Approximate values: calculated results with some random noise added.

As for Al on Zr's site next to C on O's site in monoclinic ZrO2 (P21/c), the metastable E_CBM - E(+/0) with approximate HSE06 comes out at 1.38 eV.
System: the (Ca_Ga–C_N) defect complex in wurtzite GaN; functional: approximate HSE06; metastable E_CBM - E(+/0): 2.37 eV.
The approximate HSE06 functional places the metastable E_CBM - E(−/2−) for In vacancy in bixbyite In2O3 (Ia-3) at about 0.08 eV.
If you need the metastable E_CBM - E(3+/2+) for F on O's site next to N on O's site in HfZrO4 (Pc, an ordered alloy), approximate HSE06 gives about 3.9 eV.
At the approximate HSE06 level, the metastable E_CBM - E(5+/4+) for the (Li_i–S_O) defect complex in monoclinic HfO2 (No. 14) (remark: S_O–Li_i(+5) may not be converged; a level of S_O–Li_i may be missing) is 4.28 eV.
Here the metastable E_CBM - E(2−/3−) for the (v_Hf–Zr_Hf) defect complex in ferroelectric orthorhombic HfO2 (remark: Zr_Hf–v_Hf can rearrange into a lower defect) is given by approximate HSE06 as about 4.02 eV.
In approximate HSE06, the metastable E_CBM - E(0/−) associated with the (H_i–N_O) defect complex in zircon-type HfSiO4 is about 0.0 eV.
At the approximate HSE06 level, the metastable E_CBM - E(2−/3−) for Si on Hf's site next to Si on Hf's site in monoclinic HfO2 (P21/c) is 0.32 eV.
Approximate HSE06 | the (Si_N–P_Si) defect complex in beta-Si3N4 (remark: P_Si–Si_N(+2) can rearrange into a lower defect; the host may rearrange around P_Si–Si_N(+2); P_Si–Si_N can rearrange into a lower defect) | metastable E_CBM - E(2+/+) | 3.42 eV
